Estimated by a model fitted to DFT

Compound, Space group, Case, Method, Remark, Result
alpha-quartz SiO2, P3221, N occupying one O site in the first coordination shell of P at a site normally held by O, ML-HSE06, shallow levels aren't counted, +1/0 charge-state transition energy above the VBM 2.89 eV
monoclinic HfO2, -, N on O's site next to Na on Hf's site, ML-estimated HSE06, shallow levels aren't counted, thermodynamic +2/+1 level above the valence band 1.52 eV
θ-Al2O3, -, Sc in interstitial configuration with charge +3, ML-predicted HSE06, -, energy barrier for diffusion (excluding formation) 1.13 eV
SiC, P63mc, "Cd_Si + V_Si complex [+2], 4H", ML-predicted HSE06, -, diffusion barrier 4.42 eV